Machine-learning estimates for real and hypothetical materials:

At the ML-r2SCAN+rVV10 level, Nb3C2Se2 [Fmm2] shows a ΔEf of -0.80 eV/atom.
According to ML-r2SCAN+rVV10 with HSE06 band edges, a Ca3Ti2O7 (110)/Ba3As2O8 (0001) stack has a valence band offset Ev(Ca3Ti2O7) − Ev(Ba3As2O8) of 0.75 eV.
At the ML-r2SCAN+rVV10 level, the B-terminated aluminum diboride (0001)/titanium aluminide (101) interface (remark: this method failed a lab check) shows an interfacial work of separation of 4.38 J/m².
At the ML-r2SCAN+rVV10 with HSE06 band edges level, a NdMg2 (111) contact to AlInN2 (010) [wurtzite (10-10)] (remark: this method failed a lab check; 4f levels left out) shows an electron Schottky barrier of 0.52 eV.
According to ML-r2SCAN, non-crystalline Bi0.82Si0.18O1.59 (remark: a learned potential made the glass) has a zero-frequency dielectric constant of 23.0.
At the ML-r2SCAN+rVV10 level, CuSe2Cl (2L) (remark: this method failed a lab check) shows a work of adhesion of 0.284 J/m².
According to ML-r2SCAN, non-crystalline Ca0.5P0.28La0.22O1.53 (remark: a learned potential made the glass) has a zero-frequency dielectric constant of 13.3.
At the ML-r2SCAN, quasi-harmonic to first order level, Cu2PdF6 [C2/c] shows a mean linear thermal expansion coefficient at 300 K from r2SCAN of 14.7 10⁻⁶/K.
According to ML-r2SCAN, PdCo2Zn [Cmmm] has a compression modulus of 172 GPa.
At the ML-r2SCAN level, Fe2P3O10Cl [P21] shows a r2SCAN high-frequency relative permittivity of 3.16.
At the ML-r2SCAN level, the O–Hg exchange defect in CaPbHgO4 [P2/m] (charge: 0) shows a formation energy of a close antisite pair of 3.99 eV.
According to ML-r2SCAN on a learned potential's paths, diffusion of interstitial Ca in Ca3BiN [Pm-3m] (ion charge: 2, path: the easiest) has an activation barrier for hopping of 0.35 eV.
At the ML-r2SCAN+rVV10 level, GaSCl [Pm] shows a modulus of rigidity of 14.1 GPa.
At the ML-r2SCAN+rVV10 level, Ia-3 Mg3P2(110) on R-3m B6P(10-11) (remark: this method failed a lab check) shows an interfacial work of separation of 2.20 J/m².
According to ML-r2SCAN, Ca3InAs3 [Pnma] has a r2SCAN high-frequency relative permittivity of 9.4.
According to ML-r2SCAN, Pt3Au/hafnium oxide, with 7 O/nm² at the interface (remark: a learned potential made the glass) has an unrelaxed W_sep of 2.15 J/m².